Machine-learning estimates, not calculations

ML-predicted r2SCAN+rVV10 run on fcc Au(100) on top of C15 PrMg2(100) finished: interfacial work of separation = 2.97 J m⁻²
ML-predicted r2SCAN+rVV10 run on Ga2O3(11−20) (corundum type)/Cu(001) interface (remark: this method failed a lab check: a work of adhesion's change between two substrates) finished: interfacial work of separation = 1.47 J m⁻²